Estimates for ideal, clean interfaces

* Fm-3m Rh(100) on Pnma GeSe(100): estimated r2SCAN+rVV10 (remark: this method failed a lab check: work of separation) separation work 2.75 J m-2
* TiAl(001)/Y<sub>5</sub>Ge<sub>3</sub>(10-10) interface: estimated r2SCAN+rVV10 separation work 3.3 J m-2
* bcc W(100)/Cu<sub>2</sub>CdSiS<sub>4</sub>(110) interface: estimated r2SCAN+rVV10 (remark: this method failed a lab check: work of separation) separation work 2.63 J m-2
* Rb<sub>2</sub>Se(111)/MnF<sub>2</sub>(101) interface: estimated r2SCAN+rVV10 separation work 0.67 J m-2
* Pt<sub>3</sub>Te<sub>4</sub>(0001)/RbHoSe<sub>2</sub>(11-20) interface: estimated r2SCAN+rVV10 (remark: this method failed a lab check: work of separation) separation work 0.46 J m-2
* TiC(100)/V(110) interface: estimated r2SCAN+rVV10 separation work 4.39 J m-2
* interface between In(101) and TaN-terminated Ta<sub>2</sub>N(10−11): estimated r2SCAN+rVV10 (remark: this method has passed no lab check, and failed one on pairs that react) ideal work of separation (W<sub>sep</sub>) 1.86 J m-2
* BaCeO<sub>3</sub>(010)/GaSb(110) interface: estimated r2SCAN+rVV10 separation work 0.64 J m-2
* NiAl(110)/NbAs(103) interface: estimated r2SCAN+rVV10 separation work 2.08 J m-2
* interface between CuZn(110) and rutile-type TiO<sub>2</sub>(100): estimated r2SCAN+rVV10 (remark: this method failed a lab check: a work of adhesion's change between two substrates) ideal work of separation (W<sub>sep</sub>) 0.57 J m-2
* AlSb(111)A/SnS(100) interface: estimated r2SCAN+rVV10 separation work 0.48 J m-2
* AgAlS<sub>2</sub>(103)/rhombohedral BaTiO<sub>3</sub>(11-20) interface: estimated r2SCAN+rVV10 separation work 1.22 J m-2
* Cmmm Nb5B6(010) on Fm-3m CdF2(111): estimated r2SCAN+rVV10 (remark: this method failed a lab check: work of separation) separation work 2.17 J m-2
* I4/mmm In(110) on I4/mmm BaO2(110): estimated r2SCAN+rVV10 (remark: this method failed a lab check: work of separation) separation work 0.46 J m-2
* AlGaN<sub>2</sub>(010) [wurtzite (10-10)]/Th<sub>2</sub>N<sub>2</sub>Te(103) interface: estimated r2SCAN+rVV10 separation work 1.28 J m-2
* AlB2-type YSi<sub>2</sub>(10-11)/Ga<sub>2</sub>AsP(112) [zincblende (110)] interface: estimated r2SCAN+rVV10 (remark: this method failed a lab check: work of separation) separation work 1.01 J m-2
* P4/mmm CuAu(001) on P6/mmm YGa2(11-20): estimated r2SCAN+rVV10 separation work 3 J m-2
* interface between Zr(0001) and C-terminated WC(0001): estimated r2SCAN+rVV10 (remark: this method has passed no lab check, and failed one on pairs that react) ideal work of separation (W<sub>sep</sub>) 7.74 J m-2
* ZrN(100)/Ca<sub>2</sub>SnO<sub>4</sub>(010) interface: estimated r2SCAN+rVV10 (remark: this method failed a lab check: work of separation) separation work 2.46 J m-2
* P4/mmm NbRu(101) on Ccce AuSn4(110): estimated r2SCAN+rVV10 separation work 2.75 J m-2
* Bi(01-12)/BeF<sub>2</sub>(10-11) interface: estimated r2SCAN+rVV10 (remark: this method failed a lab check: work of separation) separation work 0.3 J m-2
* c-BN(111)A/Na<sub>3</sub>As(0001) interface: estimated r2SCAN+rVV10 separation work 1.24 J m-2
* Au(111)/Gd<sub>2</sub>BiO<sub>2</sub>(103) interface: estimated r2SCAN+rVV10 separation work 1.41 J m-2
* P42/mnm IrO2(101) on Fm-3m Pt(110): estimated r2SCAN+rVV10 separation work 2.55 J m-2